These calculated values have been blurred a little, so none is exact

Within approximate r2SCAN, Ar_int^0 in wurtzite GaN is found to have a migration barrier (within the (0 0 1) plane) of 0.82 eV.
Within approximate r2SCAN, Sn migration by the vacancy mechanism in Pt [Fm-3m] (fcc, on Pt's site, paired with a vacancy of Pt) is found to have an activation energy for migration (in all three dimensions) of 1.1 eV.
Pt on interstitial sites, q = +2 in InGaZnO4 (ordered crystalline) was studied in approximate r2SCAN, where its energy barrier for diffusion (excluding formation) (along [0 1 0]) equals 1.93 eV.
Within approximate r2SCAN, Hf_int in charge state +2 in Ge [Fd-3m] (diamond-cubic, unpaired electrons: 2) is found to have a migration barrier (in all three dimensions) of 1.73 eV.
Mobile interstitial O in fluorite-type NiSi2 was studied in approximate r2SCAN, where its hopping barrier for long-range diffusion (in all three dimensions) equals 1.08 eV.
Interstitial Br carrying total charge +1 in TiO2 (anatase) was studied in approximate r2SCAN, where its kinetic barrier to long-range diffusion (in all three dimensions) equals 0.83 eV.
Within approximate r2SCAN, the interstitial As atom in charge state -1 in Y3Al5O12 (garnet) (remark: In r2SCAN a form with the displaced host atom further from the guest, or the host further rearranged, lies up to 0.4 eV below the lowest compact form; The lowest form's or the saddle's largest moves, in the smaller cell and then in HSE06, add up to over 0.8 Å, so HSE06's value is less sure) is found to have a migration barrier (in all three dimensions) of 0.76 eV.
Within approximate r2SCAN, W_Mo bound to a nearest-neighbour Mo vacancy in Mo (bcc) is found to have an activation energy for migration (in all three dimensions) of 2.42 eV.
Within approximate r2SCAN, migration of interstitial Mo in Ga2O3 [C2/m] (β-phase, charge +2, unpaired electrons: 2) (remark: In r2SCAN a form with the displaced host atom further from the guest, or the host further rearranged, lies up to 0.3 eV below the lowest compact form) is found to have a kinetic barrier to long-range diffusion (along [0 1 0]) of 1.22 eV.
He on interstitial sites in Ni (fcc) was studied in approximate r2SCAN, where its energy barrier for diffusion (excluding formation) (in all three dimensions) equals 0.59 eV.
Within approximate HSE06, the -2 state of interstitial C in Si2N2O [Cmc21] (orthorhombic) is found to have a migration barrier (along [0 0 1]) of 2.27 eV.
Interstitial tin diffusion in Si [Fd-3m] (diamond-cubic, charge +2) was studied in approximate r2SCAN, where its diffusion barrier (in all three dimensions) equals 1.38 eV.
The +1 state of Li on interstitial sites in bulk hexagonal BN was studied in approximate HSE06, where its rate-limiting migration barrier (within the (0 0 1) plane) equals 0.8 eV.
Within approximate r2SCAN, Hf_int in charge state +2 in InP (zinc-blende) is found to have a long-range migration barrier (in all three dimensions) of 1.51 eV.
Within approximate r2SCAN, interstitially diffusing Ar in the 0 charge state in SrTiO3 (tetragonal) is found to have a migration enthalpy (within the (1 -1 0) plane) of 0.83 eV.
Within approximate r2SCAN, diffusing Ti interstitials in the +1 charge state in BAs (zinc-blende, unpaired electrons: 3) (remark: If the spin changes on the way, to 1 unpaired electrons, the barrier in r2SCAN could be as low as 2.75 eV; If the spin changes on the way, to 1 unpaired electrons, the barrier in HSE06 could be as low as 2.76 eV) is found to have a migration barrier (in all three dimensions) of 3.7 eV.